Estimated by a model fitted to DFT

LaCu₂(101̄1)/PdTe(0001) was studied in estimated r²SCAN+rVV10, where its work of separation equals 2.38 J/m².
Xe(110)/Zn₂SnO₄(100) [spinel (110)] was studied in estimated r²SCAN+rVV10, where its work of separation equals 0.28 J/m².